{"compound": "α-Cr2O3 (01-12)/hexagonal La (0001) junction", "method": "ML-r2SCAN+rVV10", "remark": "this method failed a lab check", "separation work [J m-2]": 2.64}